Machine-learning estimates, not calculations

surrogate HSE06 predicts that the nearest-neighbour configuration of Al at a site normally held by Hf and O at a site normally held by Hf in monoclinic HfO2 (remark: shallow levels aren't counted) has a 0/-1 level relative to the VBM of 1.62 eV. ML-predicted HSE06 gives magnesium substituting for hafnium beside beryllium in place of one zirconium atom in Hf0.5Zr0.5O2 in hafnia's polar orthorhombic form, with Hf and Zr in alternate (001) planes (remark: shallow levels aren't counted) a -2/-4 charge-state transition energy above the VBM of 1.92 eV. ML-estimated HSE06 predicts that the first-neighbour pair formed by Ag at a site normally held by Al and Sn substituting for Al in α-Al2O3 (R-3c) (remark: shallow levels aren't counted) has an energy of the +1/0 transition above the valence band top of 0.89 eV.